# Neural-network predictions for known or invented materials (not calculations)

EuCuF$_6$ in P$\bar{1}$, No. 2; ML-r²SCAN shifted to the HSE06 gap; refractive index at 589 nm 1.89
CuP$_4$Ge$_3$Br in P$\bar{1}$, No. 2; ML-r²SCAN+rVV10 shifted to the HSE06 gap; refractive index at 589 nm 3.77
monoclinic C15H10AgN5O4 in P21; ML-r²SCAN+rVV10 shifted to the HSE06 gap; refractive index at 589 nm 1.92
CsScIn$_2$Br$_6$ in R$\bar{3}$, No. 148; ML-r²SCAN+rVV10 shifted to the HSE06 gap; refractive index at 589 nm 2.05
MgCuF$_6$ in P$\bar{1}$, No. 2; ML-r²SCAN shifted to the HSE06 gap; refractive index at 589 nm 2.20
BiCrGeO$_5$ in P2$_1$/c, No. 14; ML-r²SCAN+U shifted to the HSE06 gap; refractive index at 589 nm 2.15
Mn3NiRu2O9 in P-3m1; ML-r²SCAN+U shifted to the HSE06 gap; refractive index at 589 nm 3.05
La$_5$O$_2$NS$_4$ in C2/m, No. 12; ML-r²SCAN shifted to the HSE06 gap; refractive index at 589 nm 2.55
CsBBr$_4$ in Cmcm, No. 63; ML-r²SCAN+rVV10 shifted to the HSE06 gap; refractive index at 589 nm 1.75
Li7YZr2N6 in P-31m; ML-r²SCAN shifted to the HSE06 gap; refractive index at 589 nm 2.62
LiPF$_6$·3H$_2$O in P6$_3$mc, No. 186; ML-r²SCAN+rVV10 shifted to the HSE06 gap; refractive index at 589 nm 1.39
K$_2$LiFeF$_6$ in R$\bar{3}$m, No. 166; ML-r²SCAN+U shifted to the HSE06 gap; refractive index at 589 nm 1.49